Approximate values: calculated results with some random noise added.

In approximate DFT (r2SCAN), the energy at the top of the highest solute-atom jump associated with S migration by the vacancy mechanism in Si (Fd-3m, diamond-cubic, on Si's site, paired with a vacancy of Si, charge 0) (remark: By r2SCAN's final energies the form with 2 unpaired electrons is 0.03 eV lower, but its own barrier failed a test; By HSE06's final energies the form with 2 unpaired electrons is 0.12 eV lower, but its own barrier failed a test) is about 1.97 eV.
The approximate hybrid DFT (HSE06) result for the complex binding energy (energy released on pairing) for neutral pair from neutral constituents of a Be-on-Ga substitution next to a Ge-on-Ga substitution (Be$_\text{Ga}$–Ge$_\text{Ga}$) in monoclinic gallium oxide is 3.98 eV.
We report the approximate r2SCAN+rVV10 with HSE06 band edges conduction band offset (top layer relative to the bottom layer) for the BN/Sb$_{2}$Te$_{2}$Se vdW heterojunction as 3.43 eV.
This section concerns an Al-on-Ga substitution next to a Ca-on-Ga substitution (Al$_\text{Ga}$–Ca$_\text{Ga}$) in monoclinic gallium oxide, whose complex binding energy (energy released on pairing) for Al$_\text{Ga}^{0}$ + Ca$_\text{Ga}^{0}$ → (Al$_\text{Ga}$–Ca$_\text{Ga}$)$^{0}$ in approximate PBE0 is about 0.2 eV.
According to approximate dielectric-dependent hybrid + SOC, the conduction band offset (second layer relative to the first layer) for Sr0.5Ca0.5ZrO3/BaZr0.25Sn0.75O3 on BaZr0.25Sn0.75O3(001) (remark: this method failed a lab check: barrier for electrons) equals -1.19 eV.
Applied to Al3Si on amorphous Al2O3 (remark: a learned potential made the glass), approximate DFT (r2SCAN) gives the work of separation with slabs frozen at the interface geometry as 1.78 J/m².
Entry for Sr$_{4}$P$_{2}$O(101) with a Te(10-10) overlayer: approximate r2SCAN+rVV10 with HSE06 band edges valence band offset (film relative to the substrate) = about 0.33 eV.
The predicted metastable double acceptor level (2-/-) below E$_{c}$ for an As-on-Si substitution next to a Ga-on-Si substitution (As$_\text{Si}$–Ga$_\text{Si}$) in alpha-quartz silica (P3$_{2}$21), using approximate hybrid DFT (HSE06), is 2.6 eV.
With the approximate hybrid DFT (HSE06) functional, the energy barrier for migration along [0 1 0] for Pt migration by the interstitial mechanism in Ga2O3 (C2/m, β-phase, charge +2) works out to 1.4 eV.
If you need the work of separation with slabs frozen at the interface geometry for Ca$_{3}$Ru deposited on amorphous HfO$_{2}$ (remark: a learned potential made the glass), approximate DFT (r2SCAN) gives about 3.10 J/m².
If approximate r2SCAN+rVV10 with HSE06 band edges is used for the HfSe$_{3}$/PtSe$_{2}$ vdW heterojunction (remark: this method failed a lab check: barrier for holes), the resulting valence band offset (bottom layer relative to the top layer) is about -0.05 eV.
Next is an Al-on-Ga substitution next to a Ca-on-Ga substitution (Al$_\text{Ga}$–Ca$_\text{Ga}$) in monoclinic gallium oxide, where approximate hybrid DFT (HSE06) puts the acceptor level (-/0) below E$_{c}$ at about 2.8 eV.
The conduction band offset (film relative to the substrate) obtained with approximate r2SCAN+rVV10 with HSE06 band edges for InGaP$_{2}$(100) [zincblende (110)] with a BaTi$_{2}$O$_{5}$(10-1) overlayer is about -0.55 eV.
Our approximate hybrid DFT (HSE06) estimate of the transition level (3-/-) above E$_{v}$ for a W-on-Hf substitution next to a Zr-on-Hf substitution (W$_\text{Hf}$–Zr$_\text{Hf}$) in monoclinic hafnium oxide (remark: some electrons of W_Hf–Zr_Hf(-3) may be the host's own) is about 5.36 eV.
The value we adopt for the approximate r2SCAN+rVV10 with HSE06 band edges valence band offset (bottom layer relative to the top layer) of the MoSTe/WSeTe vdW heterojunction (remark: this method failed a lab check: barrier for holes) is 0.1 eV.
The approximate DFT (r2SCAN) grain boundary segregation free energy for Hg solute in Au at 650 K is about -0.13 eV.
Within approximate r2SCAN+rVV10, the work of interfacial separation for a cubic TaN(100)/CuAlTe$_{2}$(001) stack (remark: this method failed a lab check: work of separation) comes to about 1.1 J/m².
